Tm3ScInCuS8 (1-20) in No. 2 by ML-r²SCAN -> γ_surf 0.59 J/m^2
Al28.4Mg11.8K3.5O56.2 glass by ML-r2SCAN with HSE06's shift (remark: a learned potential made the glass; this method failed a lab check) -> predicted optical band gap E_g from the Tauc plot 5.01 eV
LiFeCo4O8 in F-43m by ML-r2SCAN+U -> hole effective mass m_p* 5.4 mₑ
HfGa3BiSeO7 in No. 19 by ML-DD-RSH-CAM with spin-orbit coupling -> predicted band gap E_g 4.05 eV